# Neural-network predictions for known or invented materials (not simulated directly)

[ML-r²SCAN+rVV10] ZnSiNP [No. 187], temperature: 300: isotopically pure average lattice thermal conductivity at 300 K (r2SCAN, BTE) = 40 W/m·K
[ML-HSE06] ZnSiAsP [No. 24], Gd_Zn (remark: further charges may be stable; 4f levels left out): ε(0/−) − E_v = 1.82 eV
[ML-HSE06 + spin-orbit coupling] Si0.03125Ge0.96875/ZnS0.0625Se0.9375 on Si0.0625Ge0.9375(001) (remark: this method failed a lab check): CBO (ZnS0.0625Se0.9375 − Si0.03125Ge0.96875) = 0.05 eV
[ML-r²SCAN] Rh3Cr5 [P4/mmm]: bulk elastic modulus = 159 GPa